Machine-learning estimates, not calculations

beta-Ga2O3 (space group C2/m), complex of one Al atom in place of a host Ga atom and the N interstitial at nearest-neighbour separation by surrogate HSE06 (remark: shallow levels aren't counted) → 0/-1 ionization level above the VBM 2.82 eV
m-HfO2, one Na atom in an interstitial position adjacent to the N interstitial by ML-estimated HSE06 (remark: shallow levels aren't counted) → E(+3/+2) − E_VBM 1.8 eV
wurtzite GaN, nearest-neighbour pair of a vacant Ga site and the Ga vacancy by estimated HSE06 (remark: shallow levels aren't counted) → 0/-1 charge-state transition energy above the VBM 1.6 eV
monoclinic ZrO2, single O interstitial and Ga at a site normally held by Zr on neighbouring sites by estimated HSE06 (remark: shallow levels aren't counted) → thermodynamic -1/-3 level above the valence band 2.7 eV
θ-Al2O3, nearest-neighbour pair of Ca at a site normally held by Al and the Br_O substitutional defect by ML-HSE06 (remark: shallow levels aren't counted) → transition level above valence band (+2/+1) 0.47 eV
4H-SiC (space group P63mc), O at a site normally held by C with a single Pt atom replacing C as its nearest neighbour by ML-predicted HSE06 (remark: shallow levels aren't counted) → transition level above valence band (0/-1) 2.65 eV
Hf0.5Zr0.5O2 in hafnia's polar orthorhombic form, with Hf and Zr in alternate (001) planes, Zn_Hf substitutional defect as a nearest neighbour of Si at a site normally held by Hf by ML-estimated HSE06 (remark: shallow levels aren't counted) → ε(0/-1) above the valence band maximum 1.27 eV
wurtzite ZnO, N at a site normally held by O adjacent to substitutional Mg on the Zn site by ML-predicted HSE06 (remark: shallow levels aren't counted) → 0/-1 level, VBM-referenced 1.56 eV